# Approximate values from a learned model for possibly hypothetical materials

Task: estimate the ML-HSE06+SOC result for the AlP₀.₅₆₂₅As₀.₄₃₇₅–GaP₀.₁₈₇₅As₀.₈₁₂₅ heterointerface (substrate: GaAs(001)) (remark: this method failed a lab check).
Answer: barrier height for holes going from AlAs₀.₄₃₇₅P₀.₅₆₂₅ to GaAs₀.₈₁₂₅P₀.₁₈₇₅ -0.71 eV

Q: What does ML-HSE06+SOC give for the Ge₀.₆₅₆₂₅Si₀.₃₄₃₇₅–In₀.₄₃₇₅Al₀.₄₃₇₅Ga₀.₁₂₅P heterointerface (substrate: Si₀.₅Ge₀.₅(001)) (remark: this method failed a lab check)?
A: The barrier height for holes going from Si₀.₃₄₃₇₅Ge₀.₆₅₆₂₅ to In₀.₄₃₇₅Al₀.₄₃₇₅Ga₀.₁₂₅P is 0.92 eV.

Task: estimate the ML-HSE06+SOC result for the Cd₀.₄₃₇₅Zn₀.₅₆₂₅S–Ga₀.₅₆₂₅Al₀.₄₃₇₅As heterointerface (substrate: GaP(001)) (remark: this method failed a lab check).
Answer: barrier height for holes going from Zn₀.₅₆₂₅Cd₀.₄₃₇₅S to Al₀.₄₃₇₅Ga₀.₅₆₂₅As -1.43 eV

Task: estimate the ML-HSE06+SOC result for the Ga₀.₃₁₂₅In₀.₆₈₇₅As–GaSb heterointerface (substrate: In₀.₈₁Al₀.₁₉As(001)) (remark: this method failed a lab check).
Answer: barrier height for holes going from In₀.₆₈₇₅Ga₀.₃₁₂₅As to GaSb -0.65 eV

Q: What does ML-HSE06+SOC give for the In₀.₆₂₅Al₀.₁₂₅Ga₀.₂₅P–InP₀.₆₈₇₅As₀.₃₁₂₅ heterointerface (substrate: InP(001)) (remark: this method failed a lab check)?
A: The barrier height for holes going from In₀.₆₂₅Al₀.₁₂₅Ga₀.₂₅P to InAs₀.₃₁₂₅P₀.₆₈₇₅ is -0.13 eV.

Task: estimate the ML-HSE06+SOC result for the In₀.₆₂₅Ga₀.₃₇₅As₀.₈₁₂₅P₀.₁₈₇₅–Al₀.₁₈₇₅Ga₀.₈₁₂₅As₀.₅₆₂₅Sb₀.₄₃₇₅ heterointerface (substrate: In₀.₁₂₅Ga₀.₈₇₅As(001)) (remark: this method failed a lab check).
Answer: barrier height for holes going from In₀.₆₂₅Ga₀.₃₇₅As₀.₈₁₂₅P₀.₁₈₇₅ to Al₀.₁₈₇₅Ga₀.₈₁₂₅As₀.₅₆₂₅Sb₀.₄₃₇₅ -0.36 eV

Task: estimate the ML-HSE06+SOC result for the Al₀.₆₂₅Ga₀.₃₇₅As₀.₈₇₅Sb₀.₁₂₅–Al₀.₃₇₅In₀.₆₂₅As heterointerface (substrate: In₀.₁₂₅Ga₀.₈₇₅As(001)) (remark: this method failed a lab check).
Answer: barrier height for holes going from Al₀.₆₂₅Ga₀.₃₇₅As₀.₈₇₅Sb₀.₁₂₅ to In₀.₆₂₅Al₀.₃₇₅As -0.11 eV

Q: What does ML-HSE06+SOC give for GaAs/Al0.4375Ga0.5625As on Si0.6875Ge0.3125(001) (remark: this method failed a lab check)?
A: The barrier height for holes going from GaAs to Al₀.₄₃₇₅Ga₀.₅₆₂₅As is 0.25 eV.